# Predictions of a model fitted to DFT for possibly hypothetical materials (not simulated directly)

With ML-HSE, we obtain for the (11$\bar{2}$0) facet of CdAlPTe [R3m] (from the bulk band edges) an E$_{vac}$ − E$_{VBM}$ of 5.3 eV.
Calculations on amorphous Si54Sr29B17 oxide with ML-r2SCAN+rVV10 (remark: a learned potential made the glass) yield a tensile modulus of 55 GPa.
With ML-r2SCAN+U and HSE06, we obtain for Zn$_2$CoSiO$_5$ [C2/m] a low-frequency dielectric constant of 8.
With ML-HSE, we obtain for a-Y$_{24.1}$Si$_{13.1}$Ti$_{3.7}$O$_{38.5}$N$_{20.7}$ (remark: a learned potential made the glass) an estimated band gap including tail states of 3.6 eV.
Calculations on PbMg(TeO$_3$)$_2$ [P2$_1$2$_1$2$_1$] with ML-r²SCAN yield a shear modulus of elasticity of 30 GPa.
With ML-HSE, we obtain for PaS$_3$ [P2$_1$/m] an estimated energy gap of 1.5 eV.
Calculations on the (0001) facet of CsBaBi [P6$_3$/mmc] with ML-r2SCAN+rVV10 yield an E$_{surf}$ of 0.3 J/m^2.
Calculations on Rb$_2$AuI$_5$ [I4mm] with ML-HSE yield an estimated energy gap of 0.8 eV.
With ML-r²SCAN, we obtain for amorphous cobalt-molybdenum-titanium alloy (61 at.% Co, 23 at.% Mo and 16 at.% Ti) (remark: a learned potential made the glass) a formation energy per atom (E$_{form}$) of 0.1 eV/atom.
Calculations on a C substitutional on N (CN) in LaGeN$_2$ [C2/c] with ML-DD-RSH-CAM (remark: further charges may be stable) yield a (-/0) thermodynamic transition level above the valence band edge of 1.1 eV.
Calculations on the (10-17) surface of Ba2Ca(BO3)2 [R-3m] with ML-r²SCAN yield an E$_{surf}$ of 0.7 J/m^2.
With ML-r2SCAN+rVV10 with HSE06 band edges, we obtain for P63mc MgTe(10-10) on P-3m1 CaMg2Sb2(0001) a hole barrier from the film into the substrate of -1.4 eV.
Calculations on LiAlSnTa$_2$WO$_{12}$ [P$\bar{4}$2$_1$m] with ML-r²SCAN yield a valence-band hole effective mass of 2.9 m₀.
With ML-r²SCAN, we obtain for the (21$\bar{3}$1) facet of Ca$_2$Sn (dicalcium stannide) [P$\bar{6}$2m] an E$_{surf}$ of 0.8 J/m^2.
Calculations on Nb–Si–Ti–In–O glass (16.8 at.% Nb, 5.6 at.% Si, 5.3 at.% Ti, 3.4 at.% In and 68.9 at.% O) with ML-r2SCAN with HSE06's shift (remark: a learned potential made the glass; this method failed a lab check) yield an estimated E$_g$ (Tauc) of 4.2 eV.
Calculations on I4/mcm Hf2Si(001) on Fm-3m HfN(100) with ML-r2SCAN+rVV10 (remark: this method failed a lab check) yield an interfacial work of separation of 3.3 J/m^2.
Calculations on Se migration by the interstitial mechanism in S5BiSe [P4/mmm] (path: the easiest) with ML-r2SCAN on a learned potential's paths yield a diffusion energy barrier of 0.5 eV.
Calculations on the Ir(111)/1L HfSe$_2$ contact with ML-r2SCAN+rVV10 with HSE06 band edges (remark: this method failed a lab check) yield an electron barrier height of 0.4 eV.
With ML-r²SCAN, we obtain for the dilute limit of Y doping in Ru (ruthenium) [P6$_3$/mmc] a heat of solution ΔH$_{sol}$ from the pure element of 1.6 eV.
Calculations on the ZrO$_2$–PbZr interface with ML-r²SCAN (remark: a learned potential made the glass) yield a W$_{sep}$ (unrelaxed) of 1.7 J/m^2.
Calculations on the (0001) facet of Mg$_3$Po$_4$ [R$\bar{3}$m] with ML-r2SCAN+rVV10 yield an E$_{surf}$ of 0.2 J/m^2.
Calculations on Mg on In's site in CdInPS [R3m] (in the growth that favours it most) with ML-r2SCAN+rVV10 with HSE06 band edges (remark: further charges may be stable) yield a formation energy with the Fermi level at midgap of 1.2 eV.
Calculations on KPr2FeS5 [P-1] with ML-r²SCAN yield a valence-band hole effective mass of 2.8 m₀.
With ML-r²SCAN, we obtain for the (10$\bar{1}$7) facet of Ti$_4$TlC$_3$ [R$\bar{3}$m] an E$_{surf}$ of 1.9 J/m^2.